ML estimates for materials that may not exist:

ML-HSE06 run on monoclinic Ba1 Cl3 N3 O15 S3 Zr1 (C2/c), (100) face, from the bulk band edges finished: ionization potential = 8.46 eV
ML-r2SCAN+rVV10 with HSE06 band edges run on Pmmn Ag3Sn(001) contact on I-42d CaGeN2(110) (remark: this method failed a lab check) finished: electron barrier = 2.45 eV
ML-r2SCAN+rVV10 run on hexagonal Ag2 In2 Sb1 Sr2 Y1 (P6_3/mmc) finished: predicted band gap = 0.00 eV
ML-r2SCAN run on amorphous Ge70Sr30 oxide (remark: a learned potential made the glass) finished: predicted gap with tail states = 3.53 eV
ML-r2SCAN+rVV10 with HSE06 band edges run on CuZn(110)/GeO2(0001) (quartz structure) interface finished: electron barrier = 0.50 eV
ML-r2SCAN run on monoclinic Ba1 Mg1 Na2 O8 P2 (C2/c), at 300 K finished: isotopically pure lattice thermal conductivity = 1.78 W/(m K)
ML-r2SCAN run on orthorhombic Co2 Sn1 (Pbca) finished: shear modulus = 52 GPa
ML-r2SCAN run on rhombohedral Mg1 Mo1 Ni1 O6 Zn1 (R-3c) finished: static dielectric constant = 22.8